{"formula": "intermetallic Fe2NiZn", "sg": "P4mm", "xc": "ML-r²SCAN", "T_Debye [K]": 393}
{"formula": "Ca2Cu2Pd3Au5", "sg": "P-42m", "xc": "ML-r²SCAN", "T_Debye [K]": 214}
{"formula": "Li4RuGa2", "sg": "R-3m", "xc": "ML-r²SCAN", "T_Debye [K]": 347}
{"formula": "intermetallic Y3Zn4", "sg": "Immm", "xc": "ML-r²SCAN", "T_Debye [K]": 288}
{"formula": "Mo4B (molybdenum boride)", "sg": "P4_2/mnm", "xc": "ML-r²SCAN", "T_Debye [K]": 505}
{"formula": "Ca2PrScO5", "sg": "Cm", "xc": "ML-r²SCAN", "T_Debye [K]": 508}
{"formula": "BeMnP2Se6", "sg": "P2_1", "xc": "ML-r2SCAN+rVV10", "T_Debye [K]": 232}
{"formula": "ZnAl2SnP4 (zinc aluminum tin phosphide)", "sg": "I-4", "xc": "ML-r²SCAN", "T_Debye [K]": 443}
{"formula": "Sc3Mn10SiMoAu3", "sg": "Cm", "xc": "ML-r²SCAN", "T_Debye [K]": 347}
{"formula": "intermetallic MnPd4Au4", "sg": "I4/mmm", "xc": "ML-r²SCAN", "T_Debye [K]": 236}
{"formula": "intermetallic PdIrCuAg", "sg": "R3m", "xc": "ML-r²SCAN", "T_Debye [K]": 299}
{"formula": "intermetallic BaPdIn2", "sg": "Cmcm", "xc": "ML-r²SCAN", "T_Debye [K]": 193}
{"formula": "TlGa2F9 (thallium gallium fluoride)", "sg": "C2/m", "xc": "ML-r2SCAN+U", "T_Debye [K]": 369}
{"formula": "ZnCu7Te2P3S15", "sg": "C2/m", "xc": "ML-r2SCAN+rVV10", "T_Debye [K]": 294}
{"formula": "In2AlAs3 (indium aluminum arsenide)", "sg": "I-4m2", "xc": "ML-r2SCAN+rVV10", "T_Debye [K]": 285}
{"formula": "intermetallic YCu2Zn10", "sg": "Fmmm", "xc": "ML-r²SCAN", "T_Debye [K]": 358}